Machine-learning estimates, not calculations

At the estimated r2SCAN+rVV10 level, P42/mnm MoO2(100) deposited on Fm-3m Al(111) shows an ideal work of separation of 2.4 J m⁻².
At the estimated r2SCAN+rVV10 level, P6/mmm YB2(10-11) deposited on P63/mmc V2GaC(0001) shows an ideal work of separation of 3.7 J m⁻².
According to estimated r2SCAN+rVV10, Fddd TiSi2(010) deposited on F-43m VFeSb(110) (remark: this method failed a lab check: work of separation) has an ideal work of separation of 3.1 J m⁻².
According to estimated r2SCAN+rVV10, Pm-3m NbIr3(110) deposited on R-3m MgAl2Se4(0001) (remark: this method failed a lab check: work of separation) has an ideal work of separation of 1.4 J m⁻².
According to estimated r2SCAN+rVV10, I4/mmm WSi2(110) deposited on Pm-3m YbIn(111) has an ideal work of separation of 2.5 J m⁻².
According to estimated r2SCAN+rVV10, P6222 NbSi2(10-10) on P4/mmm NbIr(101) has an ideal work of separation of 4.1 J m⁻².
At the estimated r2SCAN+rVV10 level, TiAl(101)/Y2SiO5(001) (X2 oxyorthosilicate type) (remark: this method failed a lab check: a work of adhesion's change between two substrates) shows an ideal work of separation of 1.2 J m⁻².
At the estimated r2SCAN+rVV10 level, Sb(0001)/C-ended Ti3AlC(001) (antiperovskite type) (remark: this method has passed no lab check, and failed one on pairs that react) shows an ideal work of separation of 1.2 J m⁻².
At the estimated r2SCAN+rVV10 level, P4/mmm CuAu(101) on R-3 ZnPdF6(01-12) (remark: this method failed a lab check: work of separation) shows an ideal work of separation of 1.2 J m⁻².
According to estimated r2SCAN+rVV10, Pm-3m CoAl(110) deposited on I4/mcm Ta2Ni(101) has an ideal work of separation of 4.6 J m⁻².
According to estimated r2SCAN+rVV10, Fm-3m VH2(111) on Im-3m W(110) has an ideal work of separation of 4.6 J m⁻².
According to estimated r2SCAN+rVV10, F-43m ThNiSn(110) deposited on P212121 Rb2S5(001) has an ideal work of separation of 2.2 J m⁻².